Surrogate-model predictions

According to ML-predicted hybrid DFT (HSE06), a vacancy of Hf next to a vacancy of Hf in HfO2 (Pca21) (remark: shallow levels aren't counted) has a transition level below conduction band (-1/-2) of 4.39 eV. According to surrogate hybrid DFT (HSE06), a pair made of a Na dopant on a Si site and an Ag dopant on a Si site (NaSi–AgSi) in 4H-SiC has a binding energy (positive if they attract) (between neutral defects) of 0.72 eV. At the surrogate hybrid DFT (HSE06) level, a pair made of a Cl dopant on an O site and an Ag dopant on a Ga site (ClO–AgGa) in monoclinic Ga$_{2}$O$_{3}$ shows a binding energy (positive if they attract) (between neutral defects) of 3.74 eV. According to surrogate hybrid DFT (HSE06), a pair made of a Sn dopant on a Ga site and a P dopant on a Ga site (SnGa–PGa) in gallium nitride (GaN) has a binding energy (positive if they attract) (between neutral defects) of 0.45 eV. At the surrogate hybrid DFT (HSE06) level, a pair made of the Mn interstitial and a Zn vacancy (Mn$_\text{i}$–V$_\text{Zn}$) in zinc oxide (ZnO) (remark: shallow levels aren't counted) shows a transition level above valence band (+3/+2) of 0.42 eV. According to ML-predicted hybrid DFT (HSE06), a pair made of the Mn interstitial and a substitutional Zr dopant (Mn$_\text{i}$–Zr$_\text{Si}$) in Si has a binding energy (positive if they attract) (Zr_Si(0) + Mn_i(+1) → Zr_Si–Mn_i(+1)) of 0.46 eV. According to surrogate hybrid DFT (HSE06), a pair made of a Ba dopant on an Al site and a B dopant on an Al site (BaAl–BAl) in aluminum nitride (AlN) has a binding energy (positive if they attract) (between neutral defects) of 1.21 eV. At the ML-estimated hybrid DFT (HSE06) level, a zinc–gallium divacancy (VZn–VGa) in monoclinic indium gallium zinc oxide (InGaZnO$_{4}$) (P2/m) (modeled as an ordered alloy) (remark: shallow levels aren't counted) shows a transition level below conduction band (-4/-5) of 0.39 eV.